Machine-learning estimates, not calculations

{"compound": "CoSi(110) (FeSi type) with a Ca(111) overlayer", "method": "ML-predicted r²SCAN+rVV10", "remark": "this method has passed no lab check, and failed one on pairs that react", "reversible work per unit area to separate the interface into two free surfaces [J m⁻²]": 2.45}
{"compound": "rhombohedral KSmS2(10-14) covered by orthorhombic PtGe(001)", "method": "ML-predicted r²SCAN+rVV10", "remark": "this method failed a lab check: work of separation", "work per unit area to separate the interface into two free surfaces [J m⁻²]": 0.74}
{"compound": "P-62m Pt2Ge(10-10) on Pm-3m PbTiO3(110)", "method": "ML-predicted r²SCAN+rVV10", "remark": "this method failed a lab check: work of separation", "work per unit area to separate the interface into two free surfaces [J m⁻²]": 1.2}
{"compound": "bcc Nb(100) covered by cubic LaZn(110)", "method": "ML-predicted r²SCAN+rVV10", "work per unit area to separate the interface into two free surfaces [J m⁻²]": 2.79}
{"compound": "Ta2Si(101) (CuAl2 type) with a Pb(001) overlayer", "method": "ML-predicted r²SCAN+rVV10", "remark": "this method has passed no lab check, and failed one on pairs that react", "reversible work per unit area to separate the interface into two free surfaces [J m⁻²]": 1.76}
{"compound": "Al2O3(11−20) (corundum structure) with an Ag(001) overlayer", "method": "ML-predicted r²SCAN+rVV10", "remark": "this method failed a lab check: a work of adhesion's change between two substrates", "reversible work per unit area to separate the interface into two free surfaces [J m⁻²]": 0.85}
{"compound": "chalcopyrite CuInTe2(001) covered by cubic Ir(100)", "method": "ML-predicted r²SCAN+rVV10", "remark": "this method failed a lab check: work of separation", "work per unit area to separate the interface into two free surfaces [J m⁻²]": 3.33}
{"compound": "cubic AlAs(111)B covered by orthorhombic Ag2BaSnS4(010)", "method": "ML-predicted r²SCAN+rVV10", "work per unit area to separate the interface into two free surfaces [J m⁻²]": 0.99}
{"compound": "I-42d AgGaS2(101) on I4/mmm SnF4(001)", "method": "ML-predicted r²SCAN+rVV10", "work per unit area to separate the interface into two free surfaces [J m⁻²]": 0.24}
{"compound": "cubic BaF2(110) covered by cubic AuZn(100)", "method": "ML-predicted r²SCAN+rVV10", "remark": "this method failed a lab check: work of separation", "work per unit area to separate the interface into two free surfaces [J m⁻²]": 0.59}
{"compound": "rhombohedral LiRhO2(0001) covered by rutile IrO2(101)", "method": "ML-predicted r²SCAN+rVV10", "remark": "this method failed a lab check: work of separation", "work per unit area to separate the interface into two free surfaces [J m⁻²]": 1.05}
{"compound": "P21/c NdSe2(100) on Fm-3m KF(100)", "method": "ML-predicted r²SCAN+rVV10", "work per unit area to separate the interface into two free surfaces [J m⁻²]": 0.41}